Surrogate-model predictions

ML-estimated r2SCAN+rVV10 gives HfSiO4 (110) (I41/amd) on TbPO4 (110) (I41/amd) a work of separation (WoS) of 1.52 J/m².
ML-estimated r2SCAN+rVV10 predicts that HoTl (110) (Pm-3m) on AgAlS2 (101) (I-42d) (remark: this method failed a lab check: work of separation) has a work of separation (WoS) of 1.65 J/m².
ML-estimated r2SCAN+rVV10 gives Ni3Ge (100) (Pm-3m) on PbF2 (111) (Fm-3m) (remark: this method failed a lab check: work of separation) a work of separation (WoS) of 1.04 J/m².
ML-estimated r2SCAN+rVV10 predicts that Dy (10-10) (P63/mmc) on Sr2Nb5O9 (001) (P4/mmm) has a work of separation (WoS) of 2.67 J/m².
ML-estimated r2SCAN+rVV10 predicts that CoGe (001) (C2/m) on Mo (110) (Im-3m) has a work of separation (WoS) of 4.34 J/m².
ML-estimated r2SCAN+rVV10 predicts that I4/m Ta4N5(001) on Fm-3m TbN(100) (remark: this method failed a lab check: work of separation) has a work of separation (WoS) of 3.15 J/m².
ML-estimated r2SCAN+rVV10 gives P6/mmm La10Si8O3(10-10) on Cmcm Al2TiO5(010) (remark: this method failed a lab check: work of separation) a work of separation (WoS) of 1.47 J/m².
ML-estimated r2SCAN+rVV10 predicts that Zn (0001) (P63/mmc) on Ge (110) (Fd-3m) (remark: this method failed a lab check: work of separation) has a work of separation (WoS) of 1.25 J/m².
ML-estimated r2SCAN+rVV10 predicts that Pm-3n Cr3Si(100) on I4/mmm TaNi2(001) has a work of separation (WoS) of 5.14 J/m².
ML-estimated r2SCAN+rVV10 predicts that Au (110) (Fm-3m) on ThN (100) (Fm-3m) has a work of separation (WoS) of 2.46 J/m².
ML-estimated r2SCAN+rVV10 predicts that SrTe (100) (Fm-3m) on PtS (110) (P42/mmc) has a work of separation (WoS) of 1.12 J/m².
ML-estimated r2SCAN+rVV10 predicts that Fe (100) (Im-3m) on Ni3S2 (01-12) (R32) has a work of separation (WoS) of 3.39 J/m².
ML-estimated r2SCAN+rVV10 gives AlTi4N3 (0001) (P63/mmc) on SbI3 (0001) (R-3) (remark: this method failed a lab check: work of separation) a work of separation (WoS) of 1.81 J/m².
ML-estimated r2SCAN+rVV10 gives RuAl (110) (Pm-3m) on CuInSe2 (101) (I-42d) (remark: this method failed a lab check: work of separation) a work of separation (WoS) of 1.69 J/m².
ML-estimated r2SCAN+rVV10 predicts that WSi2 (101) (I4/mmm) on FeB (210) (Pnma) has a work of separation (WoS) of 3.35 J/m².
ML-estimated r2SCAN+rVV10 predicts that Ti2O (0001) (P-3m1) on InN (10-10) (P63mc) (remark: this method failed a lab check: work of separation) has a work of separation (WoS) of 4.47 J/m².